According to ML-r2SCAN+U and HSE06, WP₄S₁₂ (space group P1̄, no. 2) has an ion-clamped dielectric constant of 5.17.

According to ML-DFT-r2SCAN, LaRhCa (space group Pnma, no. 62) has a B_0 of 49.4 GPa.

At the ML-HSEsol level, Zn₂SnSiSb₄ (space group I4̄, no. 82) shows an estimated energy gap of 0.70 eV.

According to ML-DFT-HSE06, Ba on Mg's site in CaMg2As2 (space group P-3m1) (remark: further charges may be stable) has a trap level E_t − E_v (0/1-) of 2.12 eV.

At the ML-DFT-r2SCAN level, the Co–Ga antisite pair in Co₂GaN₃ (space group Imm2, no. 44) (charge: 0) shows a swap energy ΔE_swap for two nearby atoms of 0.88 eV.

At the ML-DFT-r2SCAN level, Mg₂RuO₄ (space group Ima2, no. 46) shows a B_0 of 164 GPa.

According to ML-r2SCAN+rVV10, the (10-1) surface of Bi2Sn3S6 (space group C2/m) has an ionization potential (IP) of 4.64 eV.

At the ML-DFT-r2SCAN level, amorphous Ta59Hf33Te8 oxide (remark: a learned potential made the glass) shows an ε(0) of 18.1.

At the ML-DFT-HSE06 level, Ac₂Si₂O₇ (space group P1̄, no. 2) shows an ion-clamped dielectric constant of 3.15.

At the ML-DFT-r2SCAN level, ordered K₀.₈₇₅Rb₀.₁₂₅Si (space group C2/c, no. 15) shows a shear modulus μ of 8.5 GPa.

According to ML-DFT-r2SCAN, amorphous Zn43Sn40Bi17 oxide (remark: a learned potential made the glass) has an ε(0) of 16.9.

According to ML-r2SCAN+rVV10, 1L-Bi₂Te₃ in contact with ZrTe₂ has a W_ad (unrelaxed) of 0.25 J/m².

According to ML-r2SCAN+rVV10, the I4/mmm In(110)/Fm3̄m Co₂FeSi(110) interface (remark: this method failed a lab check) has a separation work of 2.18 J/m².

According to ML-r2SCAN with HSE06 band edges, As substituting for S in BaRh₂Sn₄S₆ (space group Pbca, no. 61) (remark: further charges may be stable) has a trap level E_t − E_v (0/1-) of 0.22 eV.

At the ML-DD-RSH-CAM level, a vacancy on the P sublattice in Ca₃Al₂P₄ (space group C2/c, no. 15) (remark: further charges may be stable) shows a trap level E_t − E_v (0/1-) of 1.77 eV.

At the ML-DD-RSH-CAM with spin-orbit coupling level, CaBVO₅ (space group P2₁/c, no. 14) shows an estimated energy gap of 6.12 eV.